Within ML-PBEsol, molybdenum ruthenium aluminum telluride (Mo₂RuAl₄Te₂) in Pmmn is found to have a phonon-limited resistivity at 300 K of 62 μΩ cm.
Within ML-r2SCAN, Ca3Ni7Si2 in R-3m is found to have a phonon-limited resistivity at 300 K of 25 μΩ cm.